{"compound": "(110) SrTa₂Si₂Ni₃ surface", "space_group": "I4̄3m, No. 217", "method": "ML-r2SCAN", "work function [eV]": 3.28}
{"compound": "(110) Mg₂Pd₆Cu surface", "space_group": "P4₂/mnm, No. 136", "method": "ML-r2SCAN", "adsorption energy of H by r2SCAN [eV]": -0.70}
{"compound": "orthorhombic InBr(010) on monoclinic As₂Te₃(001)", "method": "ML-r2SCAN+rVV10", "remark": "this method failed a lab check", "work of separation [J/m²]": 0.33}
{"compound": "δ-NbN(100) on orthorhombic InGaN₂(010) [wurtzite (10-10)]", "method": "ML-r2SCAN+rVV10", "remark": "this method failed a lab check", "work of separation [J/m²]": 2.00}
{"compound": "In0.5Al0.5As/InAs0.1875P0.8125 on GaAs(001)", "method": "ML-HSE06 + SOC", "remark": "this method failed a lab check", "hole barrier from the first layer into the second [eV]": 0.05}
{"compound": "(101̄3) ErCu₂Al₃ surface", "space_group": "P6/mmm, No. 191", "method": "ML-r2SCAN", "work function [eV]": 4.12}
{"compound": "CaInGaSn", "space_group": "Pmmm", "method": "ML-r2SCAN", "formation energy [eV per atom]": -0.35}
{"compound": "Ag2HgSiS4", "space_group": "Pmn21", "system": "N on Si's site, in the growth that favours it most", "method": "ML-r2SCAN with HSE06 band edges", "remark": "further charges may be stable", "formation energy with Fermi level in mid gap [eV]": 3.45}
{"compound": "junction between InAs and CdSTe (Te fraction 0.25) grown on Al₀.₃₁₂₅Ga₀.₆₈₇₅Sb(001)", "method": "ML-HSE06 + SOC", "remark": "this method failed a lab check", "electron barrier from the first layer into the second [eV]": 0.48}
{"compound": "SrAlNbO5", "space_group": "R-3", "method": "ML-r2SCAN", "predicted band gap [eV]": 3.83}
{"compound": "hexagonal Zr(101̄0)/cubic Dy₂O₃(110) interface", "method": "ML-r2SCAN+rVV10 with HSE06 band edges", "remark": "this method failed a lab check; 4f levels left out", "electron barrier [eV]": 1.02}
{"compound": "a-Bi₂₀.₃Si₁₄.₇Zn₂.₆O₆₂.₄", "method": "ML-r2SCAN", "remark": "a learned potential made the glass", "static dielectric constant": 16.1}
{"compound": "RbNaZn₂P₂Se₈", "space_group": "Cm, No. 8", "method": "ML-r2SCAN+rVV10", "formation energy [eV per atom]": -0.64}
{"compound": "(111̄) CsHg₄Ga₅Se₁₂ surface", "space_group": "P1, No. 1", "method": "ML-r2SCAN+rVV10", "ionization energy [eV]": 5.49}
{"compound": "amorphous Ge18Se59Te23", "method": "ML-r2SCAN+rVV10", "remark": "a learned potential made the glass", "formation energy [eV/atom]": -0.07}
{"compound": "Al₂AsNO₄", "space_group": "P2₁, No. 4", "method": "ML-HSE06", "static dielectric constant": 5.83}
{"compound": "MAX-phase Zr₂InN(0001) on hexagonal Al₅C₃N(0001)", "method": "ML-r2SCAN+rVV10", "remark": "this method failed a lab check", "work of separation [J/m²]": 1.98}
{"compound": "junction between BiAl₀.₇₅Ga₀.₂₅O₃ and La₀.₅Y₀.₅AlO₃ grown on NdGaO₃(001)", "method": "an ML model of a dielectric-dependent hybrid + SOC", "remark": "this method failed a lab check", "hole barrier from the first layer into the second [eV]": 0.99}
{"compound": "(0001) neptunium monoselenide surface", "space_group": "P6₃/mmc, No. 194", "method": "an ML model of the study of adsorption in HSE06+D4 (starting from r2SCAN's structures)", "adsorption energy of F by HSE06+D4 [eV]": -2.56}
{"compound": "film of crystalline PdW on HfO₂, interfacial oxygen 7 nm⁻²", "method": "ML-r2SCAN", "remark": "a learned potential made the glass; this method failed a lab check", "effective work function [eV]": 5.28}
{"compound": "Hg0.1875Cd0.8125Se/ZnTe on InP(001)", "method": "ML-HSE06 + SOC", "remark": "this method failed a lab check", "hole barrier from the first layer into the second [eV]": -0.72}
{"compound": "(102) zinc silicate surface", "space_group": "I4̄2d, No. 122", "method": "ML-r2SCAN", "ionization energy [eV]": 7.21}
{"compound": "Zn2CoAl7", "space_group": "P-4m2", "method": "ML-r2SCAN", "predicted band gap [eV]": 0.00}
{"compound": "(011̄8) Li₇Ir₆ surface", "space_group": "R3̄m, No. 166", "method": "ML-RPBE", "adsorption energy of H by RPBE [eV]": -0.72}
{"compound": "Sn3WO6", "space_group": "P63", "method": "ML-r2SCAN+rVV10", "shear modulus [GPa]": 17.2}
{"compound": "Sr5O4Te", "space_group": "Cmmm", "method": "ML-r2SCAN", "electronic permittivity by r2SCAN": 4.10}
{"compound": "Pm-3m Ti3AlN(100) on F-43m GaP(110)", "method": "ML-r2SCAN+rVV10 with HSE06 band edges", "remark": "this method failed a lab check", "electron barrier [eV]": 1.15}
{"compound": "(110) Pt₃Se₄ surface", "space_group": "Fd3̄m, No. 227", "method": "ML-r2SCAN", "surface energy [J/m²]": 0.68}
{"compound": "RhTe₂/PtSe₂ monolayer", "method": "ML-r2SCAN+rVV10 with HSE06 band edges", "remark": "this method failed a lab check", "electron barrier [eV]": 0.83}
{"compound": "(010) magnesium orthosilicate surface", "space_group": "Pnma, No. 62", "system": "from the bulk band edges", "method": "ML-r2SCAN", "ionization energy [eV]": 7.01}
{"compound": "rhombohedral YI₃(0001) on orthorhombic Rb₂PtS₂(011)", "method": "ML-r2SCAN+rVV10", "remark": "this method failed a lab check", "work of separation [J/m²]": 0.24}
{"compound": "Cs₂RbAg₃Sb₂", "space_group": "R3̄m, No. 166", "method": "ML-r2SCAN+rVV10", "electron effective mass [electron masses]": 0.34}